Estimates for ideal, clean interfaces

estimated r2SCAN+rVV10 gives NbRu(110) grown on RbCaF3(100) (remark: this method failed a lab check: work of separation) an interface separation energy of 1.18 J/m2.